Surrogate-model predictions

According to estimated r²SCAN, Cr migration by the vacancy mechanism in SiC (P63mc) (4H, on C's site, paired with a vacancy of C, charge 0) has a migration barrier of 5.3 eV.
At the estimated HSE level, a pair made of a phosphorus atom occupying a lanthanum lattice site and an oxygen interstitial in A-type La$_{2}$O$_{3}$ shows a binding energy (positive if they attract) (P_La(+2) + O_i(+2) → P_La–O_i(+4)) of -0.32 eV.
At the ML-estimated HSE level, Lu on In's site next to Se on O's site in bixbyite In2O3 (Ia-3) shows a binding energy (positive if they attract) (between neutral defects) of -0.17 eV.
According to surrogate HSE, a pair made of a sodium atom occupying an indium lattice site and a hydrogen interstitial in InGaZnO$_{4}$ (No. 10) (ordered alloy structure) has a binding energy (positive if they attract) (Fermi level at the valence band's top) of 0.58 eV.
According to ML-estimated HSE, a pair made of a manganese atom occupying a hafnium lattice site and a zirconium-on-oxygen antisite defect in HfZrO$_{4}$ (No. 7) (ordered alloy structure) (remark: shallow levels aren't counted) has a transition level above valence band (0/-1) of 3.97 eV.
At the estimated HSE level, a pair made of a silicon atom occupying an aluminum lattice site and a beryllium interstitial in 2H-AlN shows a binding energy (positive if they attract) (Si_Al(+1) + Be_i(0) → Si_Al–Be_i(+1)) of 0.31 eV.
According to ML-estimated HSE, a pair made of a cadmium atom occupying a hafnium lattice site and an iron atom occupying a hafnium lattice site in polar orthorhombic HfO$_{2}$ (No. 29) has a binding energy (positive if they attract) (Cd_Hf(-2) + Fe_Hf(0) → Cd_Hf–Fe_Hf(-2)) of 0.27 eV.
At the ML-estimated HSE level, a pair made of a germanium atom occupying a gallium lattice site and a manganese interstitial in zinc-blende GaSb shows a binding energy (positive if they attract) (Fermi level at mid-gap) of -0.01 eV.
At the ML-predicted HSE level, a pair made of substitutional potassium and a nickel interstitial in diamond-cubic Ge (No. 227) (remark: shallow levels aren't counted) shows a transition level above valence band (0/-1) of 0.37 eV.
According to ML-predicted HSE, Zr on In's site next to interstitial N in CuAu-I ordered InGaAs2 (P-4m2) (an ordered alloy) (remark: shallow levels aren't counted) has a transition level above valence band (+1/0) of 0.09 eV.
According to ML-predicted HSE, a pair made of an iron interstitial and an oxygen interstitial in α-Al$_{2}$O$_{3}$ (remark: shallow levels aren't counted) has a transition level above valence band (-1/-2) of 6.01 eV.
At the ML-r²SCAN level, H$_{i}$ migration in rutile TiO$_{2}$ (q = -1) shows a migration barrier of 0.76 eV.
According to ML-estimated HSE, In on C's site next to Pt on C's site in C (Fd-3m) has a binding energy (positive if they attract) (In_C(-1) + Pt_C(-1) → In_C–Pt_C(-2)) of 0.37 eV.
At the ML-predicted HSE level, a pair made of a fluorine atom occupying an oxygen lattice site and an iron interstitial in low quartz (SiO$_{2}$) (remark: shallow levels aren't counted) shows a transition level above valence band (+2/+1) of 2.16 eV.
At the ML-predicted HSE level, a pair made of a calcium atom occupying a zirconium lattice site and an iron atom occupying a zirconium lattice site in monoclinic ZrO$_{2}$ (No. 14) shows a binding energy (positive if they attract) (Ca_Zr(-2) + Fe_Zr(-2) → Ca_Zr–Fe_Zr(-4)) of -0.61 eV.
According to ML-HSE, a pair made of a nitrogen atom occupying a phosphorus lattice site and a lithium interstitial in cubic GaP has a binding energy (positive if they attract) (N_P(0) + Li_i(+1) + 2 e⁻ → N_P–Li_i(-1)) of 0.18 eV.
At the surrogate HSE level, a pair made of a carbon interstitial and a nickel interstitial in rock-salt MgO (remark: shallow levels aren't counted) shows a transition level below conduction band (+2/+1) of 3.83 eV.
According to estimated HSE, a pair made of a tellurium vacancy and a carbon interstitial in zinc-blende ZnTe has a binding energy (positive if they attract) (v_Te(0) + C_i(-2) → v_Te–C_i(-2)) of 1.45 eV.
At the estimated HSE level, a pair made of a chromium interstitial and a lithium interstitial in diamond cubic Si (No. 227) shows a binding energy (positive if they attract) (Fermi level at mid-gap) of -0.17 eV.
At the ML-HSE level, a pair made of a molybdenum atom occupying a gallium lattice site and an iron interstitial in monoclinic Ga$_{2}$O$_{3}$ (remark: shallow levels aren't counted) shows a transition level above valence band (+4/+3) of 1.42 eV.
According to estimated HSE, a pair made of a lanthanum atom occupying a zirconium lattice site and a manganese interstitial in zircon-type ZrSiO$_{4}$ (remark: shallow levels aren't counted) has a transition level below conduction band (0/-1) of 1.7 eV.
At the surrogate HSE level, a pair made of a scandium atom occupying a gallium lattice site and a tin atom occupying a gallium lattice site in zinc-blende GaAs shows a binding energy (positive if they attract) (Fermi level at the conduction band's bottom) of 0 eV.
At the ML-estimated HSE level, a pair made of a calcium atom occupying a boron lattice site and a fluorine atom occupying a nitrogen lattice site in hexagonal BN shows a binding energy (positive if they attract) (Ca_B(-1) + F_N(+1) → Ca_B–F_N(0)) of 3.95 eV.
According to ML-predicted HSE, a pair made of a gallium interstitial and a gallium interstitial in hexagonal GaN has a binding energy (positive if they attract) (Ga_i(+2) + Ga_i(+3) → Ga_i–Ga_i(+5)) of -2.14 eV.
At the estimated HSE level, migration of the Sc$_{Cd}$–V$_{Cd}$ pair in zinc-blende CdTe (q = -1) shows a migration barrier of 1.26 eV.
At the ML-r²SCAN level, Bi$_{i}$ migration in tetragonal SrTiO$_{3}$ (q = +5) shows a migration barrier of 2.65 eV.
At the ML-HSE level, a pair made of a silver atom occupying a zinc lattice site and a silicon atom occupying an oxygen lattice site in B4 ZnO shows a binding energy (positive if they attract) (Ag_Zn(+1) + Si_O(+2) → Ag_Zn–Si_O(+3)) of 3.45 eV.
According to estimated r²SCAN, Ag$_{i}$ migration in orthorhombic Si$_{2}$N$_{2}$O (q = -1) has a migration barrier of 0.57 eV.
At the estimated HSE level, a pair made of a germanium atom occupying a tungsten lattice site and a tantalum atom occupying a tungsten lattice site in 2H-WS$_{2}$ (remark: shallow levels aren't counted) shows a transition level below conduction band (-2/-3) of 0.32 eV.
According to estimated r²SCAN, migration of the Cl$_{O}$–V$_{O}$ pair in bixbyite Y$_{2}$O$_{3}$ (q = +1) has a migration barrier of 2.76 eV.
At the estimated HSE level, a pair made of a beryllium atom occupying an indium lattice site and a sulfur atom occupying a phosphorus lattice site in zinc-blende InP shows a binding energy (positive if they attract) (Be_In(-1) + S_P(+1) → Be_In–S_P(0)) of 0.43 eV.
According to ML-estimated HSE, a pair made of a gallium atom occupying a tin lattice site and a sodium atom occupying a tin lattice site in tetragonal rutile SnO$_{2}$ has a binding energy (positive if they attract) (between neutral defects) of 1.35 eV.